Q: What does ML-r2SCAN+rVV10 give for amorphous boron silicon tungsten strontium oxynitride (Si/(B+Si+W+Sr) = 0.26, W/(B+Si+W+Sr) = 0.17, Sr/(B+Si+W+Sr) = 0.14, N/(N+O) = 0.19) (remark: a learned potential made the glass)?
A: The elastic modulus is 58 GPa.